Estimates, from a fitted model

Columns: ML-estimated cell parameter a [Å]; ML-estimated atomic volume [Å³]; ML-estimated shear modulus [GPa]; ML-estimated melting point [kelvin]
Na2MgGe (space group P63/mmc) | 4.638 24.9 17.9 991
Cr0.12Mn0.88S (space group Fm-3m) | 6.83 18.16 34.1 1579
K0.86Al0.4Fe1.6F6 (space group Fd-3m) | 9.59 13.61 28.9 1141
Li2H6PtO6 (space group P-3) | 5.662 7.93 28.9 767
Sm4Tl16Pd3 (space group P4/mmm) | 4.689 25.0 19.8 976
Ca2Rh12As7 (space group P-6) | 7.84 15.41 64 1625
BaAl9Rh2 (space group P6/mmm) | 7.97 18.63 57 1580
YbCr2Si2 (space group I4/mmm) | 4.038 16.33 62 1725
Ca0.2Ba0.8Ni2P2 (space group I4/mmm) | 4.190 17.91 42.8 1472
Y0.79Eu0.21Pd3S4 (space group Pm-3n) | 7.07 18.36 31.1 1482
BaLa2Ni0.94Mg0.06O5 (space group I4/mcm) | 6.46 15.08 58 2140
Tm2AgNi (space group Pm-3m) | 3.837 20.6 33.1 1326
InHoZn (space group P63/mmc) | 4.977 22.3 45.4 1417
DyFeSb (space group I4/mmm) | 5.159 21.3 41.4 1764
LiAuC4N4 (space group P-43m) | 6.303 18.53 4.64 494
TiCu2Te (space group Fm-3m) | 6.139 16.05 31.9 1371